A fitted model's guesses (not first-principles results).

Calculations on NiIr2Sn4 [R-3m] with ML-DFT-r2SCAN yield an imaginary permittivity ε″ at 633 nm of 15.1. Calculations on ScZnAgIr [F-43m] with ML-DFT-r2SCAN yield a reflectivity (450 nm) of 43.0 %. Calculations on CsBi [P21/c] with ML-r2SCAN+rVV10 shifted to the HSE06 gap yield a photon energy hν at the 1 per micron onset of direct absorption of 0.96 eV. With ML-DFT-r2SCAN, we obtain for Hf7SiSnGe7O32 [R32] an electron effective mass along the c axis of 0.56 mₑ.